Output of a DFT surrogate.

[ML-r2SCAN meta-GGA] amorphous SiO2/HfO2 with an oxide layer of 50% Cs and 50% Sm (remark: a learned potential made the glass; this method failed a lab check; the HfO2 is largely crystalline): V_th shift = -1.220 V
[ML-r2SCAN meta-GGA] amorphous SiO2/HfO2 with an oxide layer of 75% Lu and 25% Ta (remark: a learned potential made the glass; this method failed a lab check; the HfO2 is largely crystalline): V_th shift = -0.140 V
[ML-r2SCAN meta-GGA] (Mo,P)O_x-inserted amorphous SiO₂/HfO₂ (inserted cations: 75% Mo, 25% P) (remark: a learned potential made the glass; this method failed a lab check; the HfO2 is largely crystalline): V_th shift = -0.292 V
[ML-r2SCAN meta-GGA] (Cs,Sn)O_x-inserted amorphous SiO₂/HfO₂ (inserted cations: 75% Cs, 25% Sn) (remark: a learned potential made the glass; this method failed a lab check; the HfO2 is largely crystalline): V_th shift = -1.749 V
[ML-r2SCAN meta-GGA] PO_x-inserted amorphous SiO₂/HfO₂ (remark: a learned potential made the glass; this method failed a lab check; the HfO2 is largely crystalline): V_th shift = -0.478 V
[ML-r2SCAN meta-GGA] amorphous SiO2/HfO2 with an oxide layer of 50% Al and 50% Sm (remark: a learned potential made the glass; this method failed a lab check; the HfO2 is largely crystalline): V_th shift = -0.253 V
[ML-r2SCAN meta-GGA] (C,Pr)O_x-inserted amorphous SiO₂/HfO₂ (inserted cations: 75% C, 25% Pr) (remark: a learned potential made the glass; this method failed a lab check; the HfO2 is largely crystalline): V_th shift = -0.618 V
[ML-r2SCAN meta-GGA] (Mg,Rb)O_x-inserted amorphous SiO₂/HfO₂ (inserted cations: 75% Mg, 25% Rb) (remark: a learned potential made the glass; this method failed a lab check; the HfO2 is largely crystalline): V_th shift = -0.859 V
[ML-r2SCAN meta-GGA] amorphous SiO2/HfO2 with an oxide layer of 50% Nd and 50% Zr, at 3.6×10¹⁴ cations/cm² (remark: a learned potential made the glass; this method failed a lab check; the HfO2 is largely crystalline): V_th shift = -0.350 V
[ML-r2SCAN meta-GGA] amorphous SiO2/HfO2 with an oxide layer of 75% Ti and 25% Po (remark: a learned potential made the glass; this method failed a lab check; the HfO2 is largely crystalline): V_th shift = -0.568 V
[ML-r2SCAN meta-GGA] amorphous SiO2/HfO2 with an oxide layer of Nd (remark: a learned potential made the glass; this method failed a lab check; the HfO2 is largely crystalline): V_th shift = -0.574 V
[ML-r2SCAN meta-GGA] (Al,Ti)O_x-inserted amorphous SiO₂/HfO₂ (inserted cations: 50% Al, 50% Ti) (remark: a learned potential made the glass; this method failed a lab check; the HfO2 is largely crystalline): V_th shift = 0.081 V
[ML-r2SCAN meta-GGA] a-SiO₂/a-HfO₂ interface with AlO_x interlayer (Al dose 3.6×10¹⁴ cm⁻²) (remark: a learned potential made the glass; this method failed a lab check; the HfO2 is largely crystalline): V_th shift = 0.200 V
[ML-r2SCAN meta-GGA] amorphous SiO2/HfO2 with an oxide layer of 50% In and 50% Hg (remark: a learned potential made the glass; this method failed a lab check; the HfO2 is largely crystalline): V_th shift = -0.519 V
[ML-r2SCAN meta-GGA] (Rb,Sr)O_x-inserted amorphous SiO₂/HfO₂ (inserted cations: 50% Rb, 50% Sr) (remark: a learned potential made the glass; this method failed a lab check; the HfO2 is largely crystalline): V_th shift = -1.766 V
[ML-r2SCAN meta-GGA] (P,Tb)O_x-inserted amorphous SiO₂/HfO₂ (inserted cations: 75% P, 25% Tb) (remark: a learned potential made the glass; this method failed a lab check; the HfO2 is largely crystalline): V_th shift = -0.415 V
[ML-r2SCAN meta-GGA] (Y,Li)O_x-inserted amorphous SiO₂/HfO₂ (inserted cations: 75% Y, 25% Li) (remark: a learned potential made the glass; this method failed a lab check; the HfO2 is largely crystalline): V_th shift = -0.562 V
[ML-r2SCAN meta-GGA] amorphous SiO2/HfO2 with an oxide layer of 50% B and 50% Sc (remark: a learned potential made the glass; this method failed a lab check; the HfO2 is largely crystalline): V_th shift = -0.173 V
[ML-r2SCAN meta-GGA] (Eu,Ba)O_x-inserted amorphous SiO₂/HfO₂ (inserted cations: 50% Eu, 50% Ba) (remark: a learned potential made the glass; this method failed a lab check; the HfO2 is largely crystalline): V_th shift = -0.977 V
[ML-r2SCAN meta-GGA] amorphous SiO2/HfO2 with an oxide layer of 50% Ta and 50% Tm (remark: a learned potential made the glass; this method failed a lab check; the HfO2 is largely crystalline): V_th shift = -0.083 V
[ML-r2SCAN meta-GGA] (Tb,Ga)O_x-inserted amorphous SiO₂/HfO₂ (inserted cations: 50% Tb, 50% Ga) (remark: a learned potential made the glass; this method failed a lab check; the HfO2 is largely crystalline): V_th shift = -0.195 V
[ML-r2SCAN meta-GGA] amorphous SiO2/HfO2 with an oxide layer of 50% Ga and 50% Tc (remark: a learned potential made the glass; this method failed a lab check; the HfO2 is largely crystalline): V_th shift = -0.064 V
[ML-r2SCAN meta-GGA] amorphous SiO2/HfO2 with an oxide layer of 75% Ge and 25% Tl (remark: a learned potential made the glass; this method failed a lab check; the HfO2 is largely crystalline): V_th shift = -0.508 V
[ML-r2SCAN meta-GGA] (Yb,Lu)O_x-inserted amorphous SiO₂/HfO₂ (inserted cations: 75% Yb, 25% Lu) (remark: a learned potential made the glass; this method failed a lab check; the HfO2 is largely crystalline): V_th shift = -0.262 V